Machine-learned estimates follow: all values approximate what the named method would give, and none is a calculation or measurement. Some random noise has been added.

Result for ScCu on Ge(110) with the Hf interstitial at the interface (remark: an idealized interface), ML-estimated r2SCAN level, segregation energy (negative when the best interface site is more stable than a site inside the semiconductor): -3.24 eV.
For the segregation energy per atom (most stable interface position minus a position inside the semiconductor) of YSi (CrB type) on Ge(110) with an extra Ru atom between lattice sites at the interface (remark: an idealized interface), ML-estimated r2SCAN yields -2.74 eV.
The ML-estimated r2SCAN bulk-to-interface segregation energy for the W_i defect in the interfacial region of LaGa2/Si(001) (remark: an idealized interface) is -1.69 eV.
The entry for a single Zr interstitial placed at the YPt3 (relaxed from COD 1537937)-on-Ge(001) interface (remark: an idealized interface) records the ML-estimated r2SCAN interfacial dopant segregation energy as -2.19 eV.
Next is the C_i defect in the interfacial region of ErSi/Si(110) (remark: an idealized interface), where ML-estimated r2SCAN puts the minimum segregation energy (interface minus semiconductor interior, at the most favourable site) at about -2.1 eV.
We report the ML-estimated r2SCAN best-site segregation energy (interface minus semiconductor interior) for a single Zn atom replacing Si in the interfacial region of Ti3Ga/Si(111) (remark: an idealized interface) as -1.3 eV.
The predicted interfacial dopant segregation energy for one N atom in an interstitial position at the junction of Re (hcp) and SiGe(110) (remark: an idealized interface), using ML-estimated r2SCAN, is about -1.7 eV.
Entry for C at an interstitial site at the interface between Sn and Si(111) (remark: an idealized interface): ML-estimated r2SCAN dopant segregation energy (positive if the dopant prefers the semiconductor interior to every interface site) = -1.0 eV.
Evaluating the interfacial segregation energy (energy at the preferred interface site, taking the semiconductor interior as zero) for one P atom in place of a host Si atom at the interface between La3In and Si(001) (remark: an idealized interface) with ML-estimated r2SCAN gives about -1.8 eV.
Going by ML-estimated r2SCAN, the segregation energy per atom (most stable interface position minus a position inside the semiconductor) for Au at an interstitial site where YIn meets Si(111) (remark: an idealized interface) should be about -4.5 eV.
